Rough figures, taken from calculations and perturbed at random

- ferroelectric orthorhombic HfO2, (La_Hf + Ta_Hf) complex: approximate HSE06 (remark: the host may rearrange around La_Hf–Ta_Hf(+2); the host may rearrange around La_Hf(+2)) binding energy of the complex for Fermi level at the host's own trapped hole's level (energy released on pairing) -0.12 eV